Crystal & Space group & Theory & Magnetic moment per atom [μB/atom] \\
\hline
U$_{24}$Ge$_{32}$Pd$_3$Pt$_{21}$ & P4$_2$ & ML-r2SCAN & 0.001 \\